Approximate values from a learned model for materials that may not exist (not first-principles results).

formula & space group & functional & result \\
\hline
RaCaGe & P4/nmm & ML-r²SCAN & r2SCAN-calculated ε_inf 13 \\
Ba₃AlIn₃Au₂O₁₂ & P1 & ML-r²SCAN & high-frequency relative permittivity 4.3 \\
Na₃AlSb₂ & Ibam & ML-HSE06 & high-frequency relative permittivity 7.7 \\
NiSi4B28As30 & I4/mmm & ML-r²SCAN & high-frequency relative permittivity 11 \\